At the ML-r2SCAN+rVV10 level, Pt2PdCu (112) in I4/mmm shows a vacuum work function of 5.44 eV. According to ML-r²SCAN, the (10-1) surface of Ca2Ag3Ga in Cm has a vacuum work function of 3.17 eV. According to ML-r²SCAN, the (11-20) surface of CePt2B in P6222 has a vacuum work function of 3.46 eV. According to ML-r²SCAN, Mg3W2 (310) in P4_132 has a vacuum work function of 3.79 eV. According to ML-r²SCAN, Zr2Re3Si (0001) in P6_3/mmc has a vacuum work function of 3.37 eV. At the ML-r²SCAN level, LiCo2Ni5 (100) in Fmm2 shows a vacuum work function of 4.41 eV. At the ML-r²SCAN level, ScFe2Al10 (011) in Cmcm shows a vacuum work function of 4.24 eV. According to ML-r²SCAN, HfZrO (010) in P2_1/c has a vacuum work function of 3.56 eV. According to ML-r2SCAN+rVV10, Lu20Ga5Te9As6 (111) in P4/mbm has a vacuum work function of 3.59 eV. According to ML-r²SCAN, LuCaInAs (110) in Cmcm has a vacuum work function of 3.15 eV. At the ML-r²SCAN level, Ti5As2 (310) in C2/c shows a vacuum work function of 3.81 eV. At the ML-r2SCAN+rVV10 level, the (221) surface of AuAl2Si in P4/mmm shows a vacuum work function of 4.42 eV. According to ML-r²SCAN, Y8P3NSe3 (10-14) in R-3m has a vacuum work function of 2.85 eV. At the ML-r²SCAN level, Ca2Au6In (01-11) in P-3m1 shows a vacuum work function of 3.94 eV. At the ML-r²SCAN level, the (130) surface of Hf3CMg in Cmcm shows a vacuum work function of 3.87 eV. According to ML-r²SCAN, YInGe (10-10) in P6_3/mmc has a vacuum work function of 3.86 eV.